Surrogate-model predictions

diamond cubic Si, P–C complex (P<sub>Si</sub>–C<sub>i</sub>) / ML-estimated HSE06 / binding energy (E<sub>F</sub> at the VBM, > 0 is attractive): 0.09 eV
alpha-Al2O3 in R-3c, Li on Al's site next to N on O's site / surrogate HSE06 / binding energy (Li<sub>Al</sub><sup>×</sup> + N<sub>O</sub><sup>•••</sup> -> (Li<sub>Al</sub>–N<sub>O</sub>)<sup>•••</sup>, > 0 is attractive): 3.85 eV
bixbyite In2O3 in Ia-3, C on In's site next to P on In's site / ML-predicted HSE06 / binding energy (C<sub>In</sub><sup>•</sup> + P<sub>In</sub><sup>••</sup> -> (C<sub>In</sub>–P<sub>In</sub>)<sup>•••</sup>, > 0 is attractive): 0.87 eV
zincite (ZnO), As–Ti complex (As<sub>O</sub>–Ti<sub>Zn</sub>) / ML-estimated HSE06 / binding energy (As<sub>O</sub>′ + Ti<sub>Zn</sub><sup>••</sup> -> (As<sub>O</sub>–Ti<sub>Zn</sub>)<sup>•</sup>, > 0 is attractive): 1.56 eV
monoclinic HfO<sub>2</sub>, S–Y complex (S<sub>O</sub>–Y<sub>Hf</sub>) / ML-predicted HSE06 / binding energy (S<sub>O</sub><sup>••</sup> + Y<sub>Hf</sub>′ -> (S<sub>O</sub>–Y<sub>Hf</sub>)<sup>•</sup>, > 0 is attractive): 0.74 eV
rutile (TiO<sub>2</sub>), C–F complex (C<sub>O</sub>–F<sub>i</sub>) / estimated HSE06 / binding energy (neutral pair from neutral constituents, > 0 is attractive): 2.53 eV
beta-Ga<sub>2</sub>O<sub>3</sub> in C2/m, Mo–vacancy complex (Mo<sub>Ga</sub>–V<sub>Ga</sub>) / ML-estimated HSE06 / binding energy (neutral pair from neutral constituents, > 0 is attractive): 4.72 eV
2H-WSe<sub>2</sub>, Cu–N complex (Cu<sub>i</sub>–N<sub>i</sub>) / ML-predicted HSE06 / binding energy (Cu<sub>i</sub><sup>•</sup> + N<sub>i</sub><sup>•</sup> -> (Cu<sub>i</sub>–N<sub>i</sub>)<sup>••</sup>, > 0 is attractive): -0.03 eV
rock-salt MgO, Zn–vacancy complex (Zn<sub>Mg</sub>–V<sub>O</sub>) / ML-estimated HSE06 / binding energy (Zn<sub>Mg</sub><sup>×</sup> + V<sub>O</sub><sup>×</sup> -> (Zn<sub>Mg</sub>–V<sub>O</sub>)<sup>×</sup>, > 0 is attractive): 0.76 eV
tetragonal HfSiO<sub>4</sub> in I4<sub>1</sub>/amd, C–Zr complex (C<sub>O</sub>–Zr<sub>Hf</sub>) / ML-HSE06 / binding energy (C<sub>O</sub><sup>••••••</sup> + Zr<sub>Hf</sub><sup>×</sup> -> (C<sub>O</sub>–Zr<sub>Hf</sub>)<sup>••••••</sup>, > 0 is attractive): -0.19 eV
4H-SiC, F–Na complex (F<sub>C</sub>–Na<sub>i</sub>) / surrogate HSE06 / binding energy (F<sub>C</sub><sup>•••</sup> + Na<sub>i</sub><sup>•</sup> -> (F<sub>C</sub>–Na<sub>i</sub>)<sup>••••</sup>, > 0 is attractive): -1.2 eV
rhombohedral LaAlO<sub>3</sub>, Y–vacancy complex (Y<sub>La</sub>–V<sub>Al</sub>) / ML-predicted HSE06 / binding energy (Y<sub>La</sub><sup>×</sup> + V<sub>Al</sub><sup>×</sup> -> (Y<sub>La</sub>–V<sub>Al</sub>)<sup>×</sup>, > 0 is attractive): 0.16 eV
monoclinic ZrO2 in P21/c, P on O's site next to Sr on Zr's site / surrogate HSE06 / binding energy (P<sub>O</sub><sup>••</sup> + Sr<sub>Zr</sub>′′ -> (P<sub>O</sub>–Sr<sub>Zr</sub>)<sup>×</sup>, > 0 is attractive): 1.46 eV
zinc-blende SiGe in F-43m, Ag on Si's site next to a vacancy of Ge, an ordered alloy / ML-HSE06 / binding energy (Ag<sub>Si</sub><sup>×</sup> + V<sub>Ge</sub><sup>×</sup> -> (Ag<sub>Si</sub>–V<sub>Ge</sub>)<sup>×</sup>, > 0 is attractive): 2.24 eV
alpha-quartz SiO<sub>2</sub> in P3<sub>2</sub>21, K–F complex (K<sub>Si</sub>–F<sub>i</sub>) / surrogate HSE06 / binding energy (K<sub>Si</sub><sup>•</sup> + F<sub>i</sub><sup>•</sup> -> (K<sub>Si</sub>–F<sub>i</sub>)<sup>••</sup>, > 0 is attractive): 1.64 eV
zinc-blende GaAs, Cl–S complex (Cl<sub>As</sub>–S<sub>As</sub>) / ML-predicted HSE06 / binding energy (Cl<sub>As</sub><sup>×</sup> + S<sub>As</sub><sup>•</sup> -> (Cl<sub>As</sub>–S<sub>As</sub>)<sup>•</sup>, > 0 is attractive): 0.34 eV